Machine-learning estimates, not calculations

surrogate hybrid DFT (HSE06) gives diffusion of the S_N-Va_N complex in orthorhombic Si2N2O (doubly negative) a migration barrier of 4.95 eV.
surrogate DFT (r2SCAN) gives Cu_i diffusion in bixbyite Sc2O3 (singly positive) a migration barrier of 0.85 eV.
estimated hybrid DFT (HSE06) gives Ga_i diffusion in α-quartz SiO2 (singly negative) a migration barrier of 0.61 eV.
surrogate DFT (r2SCAN) predicts that As_i diffusion in zinc-blende GaP (triply positive) has a migration barrier of 1.46 eV.